Estimates for ideal, clean interfaces

crystal; functional; remark; interfacial work of separation [J/m^2]
Pmc21 AlGaN2(010) [wurtzite (10-10)] on I41/amd YVO4(110); ML-predicted r2SCAN+rVV10; -; 1.08
cubic BaSe(100) on top of cubic KHgF₃(100); ML-predicted r2SCAN+rVV10; -; 1.77
α-Ga(111) on top of cubic PtAl(110); ML-predicted r2SCAN+rVV10; -; 2.66
monoclinic TaSe₃(001) on top of tetragonal ZrSiSe(001); ML-predicted r2SCAN+rVV10; -; 0.27
cubic Cu₃NbS₄(110) on top of orthorhombic YF₃(010); ML-predicted r2SCAN+rVV10; -; 0.45
fcc Pb(111) on top of cubic BeS(110); ML-predicted r2SCAN+rVV10; this method failed a lab check: work of separation; 0.37
cubic LaRh₂(111) on top of hexagonal CaIn₂P₂(0001); ML-predicted r2SCAN+rVV10; this method failed a lab check: work of separation; 2.15
Pm-3m ScPt3(111) on P-3m1 SrMg2Sb2(0001); ML-predicted r2SCAN+rVV10; this method failed a lab check: work of separation; 1.84
cubic Mo₃Si(110) on top of spinel ZnAl₂S₄(110); ML-predicted r2SCAN+rVV10; this method failed a lab check: work of separation; 2.54
R-3m PtCoO2(01-12) on Pm-3m CoAl(110); ML-predicted r2SCAN+rVV10; -; 2.97
cubic PrB₆(111) on top of cubic V₃Sb(111); ML-predicted r2SCAN+rVV10; -; 2.95
cubic Rb₂Se(111) on top of cubic GaP(110); ML-predicted r2SCAN+rVV10; -; 0.26
Cmce BaB2Se6(001) on Fm-3m ScN(100); ML-predicted r2SCAN+rVV10; -; 0.43
cubic ZrRu(111) on top of anti-ThCr2Si2-type Gd₂BiO₂(001); ML-predicted r2SCAN+rVV10; -; 3.33
cubic Ir(111) on top of δ-NbN(100); ML-predicted r2SCAN+rVV10; -; 3.89
antiperovskite Ti₃InN(110) on top of γ-Sr₂GeSe₄(010); ML-predicted r2SCAN+rVV10; this method failed a lab check: work of separation; 2.3
Cmcm ZrSi2(010) on Pm-3m TlBr(100); ML-predicted r2SCAN+rVV10; this method failed a lab check: work of separation; 0.92
cubic ZnS(100) on top of orthorhombic BaCO₃(101); ML-predicted r2SCAN+rVV10; -; 0.76
monoclinic Ni₃Sn₄(001) on top of tetragonal SrNb₄O₆(001); ML-predicted r2SCAN+rVV10; -; 1.12
half-Heusler YPtSb(110) on top of hexagonal WSe₂(0001); ML-predicted r2SCAN+rVV10; -; 0.55
cubic LaTe(100) on top of cubic ScPtSb(110); ML-predicted r2SCAN+rVV10; this method failed a lab check: work of separation; 1.27
α-NdB₃O₆(10-1) on top of PuBr3-type DyCl₃(010); ML-predicted r2SCAN+rVV10; -; 0.37
tetragonal MoO₂(100) on top of pyrochlore Bi₂Ru₂O₇(111); ML-predicted r2SCAN+rVV10; -; 1.06
Pnma GeSe(100) on I4122 CdAs2(110); ML-predicted r2SCAN+rVV10; -; 0.74
C15 MgCu₂(110) on top of tetragonal Sr₄As₂O(001); ML-predicted r2SCAN+rVV10; this method failed a lab check: work of separation; 1.46
P63/mmc Co(0001) on Cmcm SrSn(001); ML-predicted r2SCAN+rVV10; -; 1.86
rhombohedral GaF₃(10-14) on top of monoclinic BiSe₂(100); ML-predicted r2SCAN+rVV10; -; 0.72
P63/mmc Cr2AlC(10-10) on P-3m1 MgI2(0001); ML-predicted r2SCAN+rVV10; this method failed a lab check: work of separation; 0.23
rhombohedral Zr₃O(0001) on top of γ′-Cu₃Al(001); ML-predicted r2SCAN+rVV10; -; 3.66
tetragonal TaAs(001) on top of cubic Ir(111); ML-predicted r2SCAN+rVV10; -; 6.33
pyrite-type PdAs₂(100) on top of fcc Al(100); ML-predicted r2SCAN+rVV10; -; 1.7
C15 LuIr₂(110) on top of C15 PrMg₂(110); ML-predicted r2SCAN+rVV10; -; 3.7